Estimates for ideal, clean interfaces

1. α-B6O(0001)/monoclinic TiS3(10-1) stack: surrogate r2SCAN+rVV10 separation work 2.3 J/m^2